Within ML-DFT (r2SCAN), a (231)-oriented surface of Ge$_{3}$Te$_{2}$O$_{12}$ (I4/m) is found to have an ionization energy of 7.47 eV.

Within ML-r²SCAN+rVV10, Ba$_{2}$Cd$_{4}$Te$_{3}$S$_{3}$ (P4mm) is found to have a bulk modulus of 37.3 GPa.

FeNi15Ge4 (P4/mmm) was studied in ML-DFT (r2SCAN), where its plasma frequency equals 2.09 eV.

Within ML-r²SCAN+rVV10, Zn$_{0.61}$Hf$_{0.22}$Sn$_{0.17}$O$_{x}$ glass (remark: a learned potential made the glass) is found to have a formation energy of -2.18 eV/atom.

ZrB$_{2}$C$_{2}$ (P4/mbm) was studied in ML-DFT-PBEsol, where its formation energy equals -0.41 eV/atom.

The (11-1) surface of KRb3Tb2Ge2O15 (C2/c) was studied in ML-DFT (r2SCAN) (remark: 4f levels left out), where its ionization energy equals 4.19 eV.

the LaInO$_{3}$–Sr$_{0.5}$Ba$_{0.5}$TiO$_{3}$ heterointerface on a (001) SrTiO$_{3}$ substrate was studied in an ML model of a dielectric-dependent hybrid with spin–orbit coupling (remark: this method failed a lab check), where its hole barrier from the first layer into the second equals -0.04 eV.

Within ML-DFT (r2SCAN), Ti4AlN2P (P-6m2) is found to have a formation energy of -1.44 eV/atom.

SCa7N4 (P21/m) was studied in ML-DFT (LDA), where its bulk modulus equals 73 GPa.

the B-terminated HfB$_{2}$ (0001)–Sr (111) interface was studied in ML-r²SCAN+rVV10 (remark: this method failed a lab check), where its work of separation equals 3.43 J/m².

A (211)-oriented surface of MgZn$_{3}$ (Pm-3m) was studied in ML-DFT (r2SCAN), where its surface energy equals 0.77 J/m2.

Within ML-DFT (r2SCAN), Sn$_{3}$Ru on top of HfO$_{2}$ (remark: a learned potential made the glass) is found to have a unrelaxed work of separation of 0.37 J/m².